These calculated values have been blurred a little, so none is exact

Formula, Symmetry, Case, Method, Remark, Result
zinc-blende GaAs, -, C-on-As substitution and a vacant Ga site side by side, approximate HSE06, C_As–v_Ga(0) can rearrange into a lower defect; the host may rearrange around C_As–v_Ga(0); C_As–v_Ga can rearrange into a lower defect, 0/-1 level relative to the VBM -0.3 eV
θ-Al2O3, -, N_O substitutional defect in the first coordination shell of the Mg_Al substitutional defect, approximate HSE06, -, transition level above valence band (0/-1) 1.5 eV
germanium, -, N_Ge-Si_Ge complex, approximate HSE06, -, transition level for 0/-1 relative to the VBM 0.62 eV
wurtzite AlN, -, Ca_Al-S_N pair, approximate HSE06, -, (+2/+1) level measured from the valence band maximum 0.25 eV
rutile SnO2, -, F_O-Sb_Sn pair, approximate HSE06, at or just beyond a band edge in HSE06, position of the +2/0 level above the VBM 2.63 eV
monoclinic HfO2, P21/c, Sc_Hf-Sr_Hf complex, approximate HSE06, the host may rearrange around Sc_Hf–Sr_Hf(-1), transition level above valence band (-1/-3) 1.63 eV
monoclinic Ga2O3, -, C on O's site next to interstitial Li, approximate HSE06, -, transition level above valence band (+1/-1) 3.53 eV
quartz (SiO2), P3221, complex of the O vacancy and a vacant O site, approximate HSE06, at or just beyond a band edge in HSE06, "-1/-2 level, VBM-referenced 8.69 eV"
4H-SiC, P63mc, interstitial C atom as a nearest neighbour of P substituting for Si, approximate HSE06, -, energy of the +1/0 transition above the valence band top 1.22 eV
zinc-blende CdTe, F-43m, Ga on Cd's site next to interstitial H, approximate HSE06, -, (+2/0) level measured from the valence band maximum 0.26 eV
bixbyite Y2O3, -, Ca on Y's site next to Hf on Y's site, approximate HSE06, -, (+1/0) level measured from the valence band maximum 0.1 eV
"Hf0.5Zr0.5O2 in hafnia's polar orthorhombic form, with Hf and Zr in alternate (001) planes", -, H interstitial immediately neighbouring Ta substituting for Hf, approximate HSE06, -, -1/-2 charge-state transition energy above the VBM 5.03 eV
bixbyite Sc2O3, -, complex of N at an O site and a H_i interstitial, approximate HSE06, N_O–H_i(+5) may not be converged, +5/+3 charge-state transition energy above the VBM 0.59 eV
HfSiO4, I41/amd, nearest-neighbour pair of a single La atom replacing Hf and a single O vacancy, approximate HSE06, -, (-2/-3) level measured from the valence band maximum 7.3 eV
monoclinic ZrO2, -, Cl_O-O_i pair, approximate HSE06, -, ε(+1/-1) − E_V 2.32 eV
bulk 2H-WSe2, -, one O atom in place of a host Se atom in the first coordination shell of a single P atom replacing Se, approximate HSE06, -, 0/-1 thermodynamic level (from VBM) -0.11 eV